* RhPtO4 in Cmmm: ML-r2SCAN+U elastic constant (C12) 69 GPa
* Tb3Mn2Se in P-3m1: ML-DFT-r2SCAN elastic constant (C12) 34 GPa